Q: What does ML-r²SCAN give for BaCoNiRh (R3m, No. 160)?
A: The heat of formation is -0.02 eV atom⁻¹.

Task: estimate the ML-r²SCAN result for Sc3SnO5 (P422, No. 89).
Answer: heat of formation -3.18 eV atom⁻¹

Q: What does ML-r²SCAN give for Hf2RuIn (P4/mmm, No. 123)?
A: The heat of formation is -0.44 eV atom⁻¹.

Task: estimate the ML-r²SCAN result for V3TlN (Cmcm, No. 63).
Answer: heat of formation -0.47 eV atom⁻¹